Crystal	Theory	Remark	φBn [eV]
YB2 on α-Ga2O3(11-20)	ML-r2SCAN with HSE06 band edges	this method failed a lab check	0.21
α-Ga2O3 (0001)/LaS interface	ML-r2SCAN with HSE06 band edges	this method failed a lab check	0.32
Ge (111)/Pd2B interface	ML-r2SCAN with HSE06 band edges	this method failed a lab check	0.64
Si (110)/ZrCu5 interface, with Bi segregation	ML-r2SCAN with HSE06 band edges	this method failed a lab check	0.32
AlGaN2 (10-10)/AuP2 interface	ML-r2SCAN with HSE06 band edges	this method failed a lab check	1.51
GaN (000-1)/NiBi2 interface	ML-r2SCAN with HSE06 band edges	this method failed a lab check	1.66
AlN (0001)/Fe3Si interface	ML-r2SCAN with HSE06 band edges	this method failed a lab check	2.45
InAlAs2 (110)/Ni2In interface	ML-r2SCAN with HSE06 band edges	this method failed a lab check	0.58
Ti3Ga on ZnO(0001)	ML-r2SCAN with HSE06 band edges	this method failed a lab check	-0.52
α-Ga2O3 (0001)/V3Sn interface	ML-r2SCAN with HSE06 band edges	this method failed a lab check	0.58
Si (001)/ScNi5 interface, with Hf segregation	ML-r2SCAN with HSE06 band edges	this method failed a lab check	0.36
HfGe2 on Si(001)	ML-r2SCAN with HSE06 band edges	this method failed a lab check	0.32
InAlP2 (110)/YGa2 interface	ML-r2SCAN with HSE06 band edges	this method failed a lab check	0.93
O-terminated diamond (001)/V2AlC interface	ML-r2SCAN with HSE06 band edges	this method failed a lab check	3.39
NiSb on AlGaSb2(110)	ML-r2SCAN with HSE06 band edges	this method failed a lab check	0.47
SiGe (001)/Cr3Ge interface	ML-r2SCAN with HSE06 band edges	this method failed a lab check	0.69
ZrZn2 on Si(110)	ML-r2SCAN with HSE06 band edges	this method failed a lab check	0.32
ScB12 on ZnSe(001)	ML-r2SCAN with HSE06 band edges	this method failed a lab check	0.71
SiGe (110)/Ni interface	ML-r2SCAN with HSE06 band edges	this method failed a lab check	0.71
diamond (111)/RuB2 interface	ML-r2SCAN with HSE06 band edges	this method failed a lab check	4.60
4H-SiC (0001)/V5Si3 interface	ML-r2SCAN with HSE06 band edges	this method failed a lab check	1.25
H-terminated diamond (110)/AuGa2 interface	ML-r2SCAN with HSE06 band edges	this method failed a lab check	4.91
HfGe on SiGe(001)	ML-r2SCAN with HSE06 band edges	this method failed a lab check	0.58
4H-SiC (000-1)/VGe2 interface	ML-r2SCAN with HSE06 band edges	this method failed a lab check	1.85
IrSn on Ge(111)	ML-r2SCAN with HSE06 band edges	this method failed a lab check	0.70
LaGe on BeTe(001)	ML-r2SCAN with HSE06 band edges	this method failed a lab check	1.25
ScPd3 on AlN(10-10)	ML-r2SCAN with HSE06 band edges	this method failed a lab check	2.67
HfN on Ge(110)	ML-r2SCAN with HSE06 band edges	this method failed a lab check	0.67
Ni2In on diamond(110)	ML-r2SCAN with HSE06 band edges	this method failed a lab check	4.10
c-BN (110)/Er interface	ML-r2SCAN with HSE06 band edges	this method failed a lab check; 4f levels left out	3.11
Si (001)/Ti2Cu3 interface, with In segregation	ML-r2SCAN with HSE06 band edges	this method failed a lab check	0.38
ZnO (10-10)/PtGa2 interface	ML-r2SCAN with HSE06 band edges	this method failed a lab check	0.02